Estimates, from a fitted model

# ML-estimated Debye temperature [K]; ML-estimated Young modulus [gigapascals]; ML-estimated formation enthalpy [eV/atom]; ML-estimated melting temperature [K]; ML-estimated bulk modulus [GPa]
tetragonal LuFe$_{4.45}$Ga$_{7.55}$ (No. 139): 351 160 -0.30 1200 121
FePbF6: 235 40 -2.4 800 15.4
STeSi: 165 22 -0.48 870 16.1
PO$_4$: 274 24 -1.3 320 12.0
hexagonal Nb$_{2.2}$Mn$_{0.8}$ (No. 194): 346 170 -0.05 1900 195
Sr$_2$BeTeO$_6$: 499 190 -2.6 1900 156
KIn9Rh2: 199 72 -0.30 930 58
Ga22Mo5: 299 150 -0.17 1100 89